Estimates from a network trained on simulations

At the ML-r2SCAN+rVV10 level, Zn2Sn3GeS7 (R3, #146) (at 300 K) shows a monoisotopic lattice thermal conductivity of 1.06 W/(m·K). At the ML-r2SCAN+rVV10 level, Li4YMgN3 (C222, #21) shows a Tr(κL)/3 of the isotopically pure material at 300 K (BTE, r2SCAN functional) of 5.9 W/(m·K).